Calculated results with some random noise added

{"compound": "hafnon, HfSiO4", "system": "interstitial Ti atom, q = +2, unpaired electrons: 2", "method": "approximate HSE06", "migration energy (along [0 0 1]) [eV]": 0.11}
{"compound": "baddeleyite-type HfO2", "system": "one Ca atom in place of a host Hf atom paired with substitutional N on the O site at nearest-neighbour distance", "method": "approximate HSE06", "remark": "the host may rearrange around Ca_Hf–N_O(+5); Ca_Hf–N_O(+5) may not be converged; the host may rearrange around Ca_Hf–N_O(+4); Ca_Hf–N_O(+4) may not be converged", "(+5/+4) level measured from the valence band maximum [eV]": -0.03}
{"compound": "m-ZrO2", "system": "Cl_O substitutional defect adjacent to interstitial H", "method": "approximate HSE06", "binding energy (positive if they attract) (Cl_O(+1) + H_i(+1) → Cl_O–H_i(+2)) [eV]": -0.59}
{"compound": "alpha-Al2O3", "space_group": "R-3c", "system": "calcium at an aluminum site", "method": "approximate HSE06", "+1/0 level, VBM-referenced [eV]": 0.67}
{"compound": "wurtzite ZnO", "space_group": "P63mc", "system": "complex of Cu replacing a Zn atom and a vacancy on the O site", "method": "approximate HSE06", "transition level above valence band (+1/-1) [eV]": 2.26}
{"compound": "4H-SiC", "system": "complex of N at a C site and interstitial O", "method": "approximate HSE06", "fixed-charge binding energy for N_C(+1) + O_i(-2) → N_C–O_i(-1) [eV]": 1.94}
{"compound": "CuAu-I ordered InGaAs2", "system": "nearest-neighbour configuration of Zn at a site normally held by Ga and Sn occupying one In site, an ordered alloy", "method": "approximate HSE06", "equilibrium binding energy at the valence band's top [eV]": 0.38}
{"compound": "zircon-type ZrSiO4", "system": "H_i interstitial beside a vacant Si site", "method": "approximate HSE06", "remark": "the host may rearrange around v_Si–H_i(0); v_Si(0) can rearrange into a lower defect; the host may rearrange around v_Si(0); v_Si can rearrange into a lower defect", "neutral-state association energy [eV]": 5.6}